Machine-learning estimates, not calculations

1. Pnma YScO3(001) on R-3m Ba3V2O8(01-12): ML-r2SCAN+rVV10 ideal work of separation 1.47 J/m^2
2. Pd (100) (Fm-3m)/CuAlS2 (101) (I-42d) junction: ML-r2SCAN+rVV10 (remark: this method failed a lab check: work of separation) ideal work of separation 1.88 J/m^2
3. In (001) (I4/mmm)/RbGeI3 (110) (Pm-3m) junction: ML-r2SCAN+rVV10 (remark: this method failed a lab check: work of separation) ideal work of separation 0.22 J/m^2
4. I4/mmm In(001) on Im-3m Ir3Ge7(110): ML-r2SCAN+rVV10 ideal work of separation 1.78 J/m^2
5. V2C (010) (Pbcn)/NiSi (001) (Pnma) junction: ML-r2SCAN+rVV10 ideal work of separation 4.34 J/m^2
6. Rh (111) (Fm-3m)/LaPb3 (111) (Pm-3m) junction: ML-r2SCAN+rVV10 ideal work of separation 2.96 J/m^2
7. Pt2Si (112) (I4/mmm)/CdSnP2 (110) (I-42d) junction: ML-r2SCAN+rVV10 (remark: this method failed a lab check: work of separation) ideal work of separation 1.87 J/m^2
8. SrAgP (0001) (P63/mmc)/BaF2 (111) (Fm-3m) junction: ML-r2SCAN+rVV10 ideal work of separation 0.69 J/m^2
9. MoGe2 (100) (Pnma)/TiGe2 (010) (Fddd) junction: ML-r2SCAN+rVV10 ideal work of separation 2.38 J/m^2
10. Mo (100) (Im-3m)/Co2Al9 (001) (P21/c) junction: ML-r2SCAN+rVV10 ideal work of separation 4.76 J/m^2
11. HfB12 (110) (Fm-3m)/LiTl (100) (Pm-3m) junction: ML-r2SCAN+rVV10 ideal work of separation 2.62 J/m^2
12. Fm-3m BaF2(110) on F-43m InAs(100): ML-r2SCAN+rVV10 ideal work of separation 0.6 J/m^2
13. CuPd (110)/Ti2N (110) interface: ML-r2SCAN+rVV10 (remark: this method has passed no lab check, and failed one on pairs that react) ideal work of separation 3.66 J/m^2
14. Ir (111) (Fm-3m)/BaS (100) (Fm-3m) junction: ML-r2SCAN+rVV10 (remark: this method failed a lab check: work of separation) ideal work of separation 1.42 J/m^2
15. Ag2SO4 (011) (Fddd)/BaMgF4 (010) (Cmc21) junction: ML-r2SCAN+rVV10 ideal work of separation 0.71 J/m^2
16. Pm-3m VRh3(100) on R-3m NaInSe2(10-11): ML-r2SCAN+rVV10 (remark: this method failed a lab check: work of separation) ideal work of separation 2.36 J/m^2